Estimates, from a fitted model

For each compound: ML-estimated energy gap [eV]; ML-estimated hardness [HV]; ML-estimated melting point [kelvins]; ML-estimated average volume per atom [Å³]; ML-estimated formation enthalpy [eV/atom]
BiGeF6.3H0.7 = 5.0 230 660 13.6 -2.28
BaAu(BrO3)5 = 2.7 200 560 16.6 -0.34
Na2Ba3(Nb2O7)2 = 3.4 667 1700 14.1 -3.00
Cu(AsF6)2 = 4.1 230 450 13.3 -2.14
KCr5O8 = 2.5 1600 2200 10.8 -2.33
Sn0.03Pb0.97S = 0.40 66 1300 26 -0.50
Na2Ti3H1.98K0.02O8 = 3.6 460 1100 11.3 -2.61
SrZrTe3 (space group Pnma, #62) = 0.45 180 1500 32 -1.38
La4InSnBS10 = 2.3 330 1500 23 -1.69
In0.99B0.01P = 1.3 503 1300 25 -0.34
SbCoS3 = 1.2 240 940 19.8 -0.38
Cu6GeWSe8 = 1.2 250 1100 21 -0.33
P1.95S0.05O3 = 5.4 280 500 15.6 -1.85
InGaSe3 = 2.1 290 1100 26 -0.73
Na3CaMnN3 = 1.0 340 1200 15.0 -0.53
Zn5.7Co0.3Br2O5 = 3.5 310 1500 16.3 -1.60
PrFeS3 = 0.69 320 1500 19.9 -1.51
KSbTe2 = 0.50 75 910 35 -0.56
SrZnGe13Te3Se13 = 1.1 160 850 26 -0.38
Cu0.39Ag0.61I = 2.9 49 730 31 -0.34
GaSb0.13As0.87 = 1.1 631 1300 23 -0.37
Al3Ag3CCl16 = 4.7 80 370 27 -1.22
CsLuGe2S6 = 3.0 280 1200 26 -1.16
HoCo0.51Cr0.49O3 = 1.5 1300 1900 11.1 -2.93
Be0.23Zn0.77O = 4.0 666 2000 10.7 -2.09
Cs2KTlCl6 = 3.3 68 810 32 -1.76
Y3Te6Bi = 0.46 170 1500 32 -1.20
Pr3MoCl3O6 = 3.0 400 1600 16.0 -3.03
NaAgZnS2 = 2.4 130 1100 20 -0.81
CuAl0.9Ga0.1Te2 = 1.9 260 1200 27 -0.45
GdB2ClO4 = 6.1 632 1500 12.9 -2.99
Ge0.81Sn0.19S = 1.5 130 840 22 -0.38